# Estimates from a network trained on simulations for materials that may not exist (not calculations)

ML-r2SCAN run on YAu/GaP(001) stack finished: specific interfacial energy = -0.5 J/m2
ML-r2SCAN+rVV10 with HSE06 band edges run on monolayer SnS2 on Ta2Se (remark: this method failed a lab check) finished: n-type Schottky barrier = 0.2 eV
ML-r2SCAN run on MoTiCoIr intermetallic [Pmmm] finished: bulk modulus B_0 = 237 GPa
ML-r2SCAN run on ScNiGa2 on c-BN(001) finished: specific interfacial energy = 3.3 J/m2
ML-r2SCAN run on Mg3O9Si2Sn [P2_1/c] finished: high-frequency relative permittivity = 2.9
ML-r2SCAN run on Ca2IrSi3 [Fmmm] finished: G = 45 GPa
ML-r2SCAN run on FeB4 on ZnO(10-10) finished: specific interfacial energy = 1.7 J/m2
ML-r2SCAN run on a-SiO2/a-HfO2 interface with Ta–In oxide interlayer (cation ratio 75:25) (remark: a learned potential made the glass; this method failed a lab check; the HfO2 is largely crystalline) finished: gate threshold voltage shift = -0.16 V